These calculated values have been blurred a little, so none is exact.

The table lists the approximate DFT (r2SCAN) lowest energy found relative to the nearest pair (charge -1, 3.53 Å apart) for a fluorine substitutional on oxygen paired with a magnesium substitutional on silicon in alpha-quartz SiO₂ (P3₂21) as about 1.9 eV.
For the lowest energy found relative to the nearest pair (charge -4, 3.26 Å apart) for a carbon substitutional on oxygen paired with a magnesium substitutional on hafnium in HfO₂ (Pca2₁), the approximate DFT (r2SCAN) value is -0.18 eV.
Evaluating the lowest energy found relative to the nearest pair (charge +1, 4.56 Å apart) for a chlorine substitutional on oxygen paired with a sulfur substitutional on oxygen in wurtzite ZnO with approximate DFT (r2SCAN) gives -0.17 eV.
The entry for a fluorine substitutional on oxygen paired with a lanthanum substitutional on hafnium in monoclinic HfO₂ (P2₁/c) records the approximate DFT (r2SCAN) lowest energy found relative to the nearest pair (charge 0, 4.28 Å apart) as about 0.5 eV.
